| Formula | Space group | Method | Effective hole mass for density of states calculations [m0] |
|---|---|---|---|
| lanthanum molybdenum fluoride La2MoF8 | No. 2 | ML-r2SCAN+U | 14.2 |
| La3ONS2 | No. 12 | ML-r²SCAN | 4.8 |
| barium iron fluoride Ba2FeF6 | No. 64 | ML-r2SCAN+U | 28.8 |
| Cs2KNaAg2Br6 | No. 1 | ML-r2SCAN+rVV10 | 3.35 |
| Ba5OS4 | No. 79 | ML-r2SCAN+rVV10 | 3.40 |
| BaLi2Se2O6 | No. 2 | ML-r²SCAN | 7.5 |
| BaAgAlF6 | C2 | ML-r²SCAN | 18.9 |
| Rb2IF6 | No. 74 | ML-r²SCAN | 16.6 |
| Ba2N2Te | No. 15 | ML-r2SCAN+rVV10 | 4.0 |
| thallium barium scandium oxide TlBa2ScO5 | No. 46 | ML-r²SCAN | 1.95 |
| BiCrTeO6 | No. 163 | ML-r²SCAN | 5.5 |
| Na2Ni(TiO3)2 | No. 148 | ML-r2SCAN+U | 11.1 |
| BaMgSbH | P3m1 | ML-r²SCAN | 1.41 |
| gallium aluminum rhodium fluoride Ga7AlRh8F48 | No. 148 | ML-r²SCAN | 22.1 |
| tantalum niobium palladium oxide Ta9NbPdO27 | No. 2 | ML-r²SCAN | 6.9 |
| CsHoGeS4 | No. 4 | ML-r2SCAN+rVV10 | 2.61 |
| Mn2Tl3Pd2BrF11 | No. 74 | ML-r²SCAN | 2.77 |
| calcium cobalt hafnium oxide Ca2CoHfO6 | No. 14 | ML-r2SCAN+U | 7.6 |
| TlCo3(BO3)4 | No. 155 | ML-r²SCAN | 7.3 |
| Ca3ReO7 | C2221 | ML-r²SCAN | 6.0 |
| C14H12N4O4 | No. 166 | ML-r2SCAN+rVV10 | 7.2 |
| strontium calcium oxide SrCa2O3 | No. 71 | ML-r2SCAN+rVV10 | 2.59 |
| Rb2AgSbI6 | No. 225 | ML-r2SCAN+rVV10 | 1.01 |
| Ge14TcCrO16 | No. 47 | ML-r2SCAN+U | 4.6 |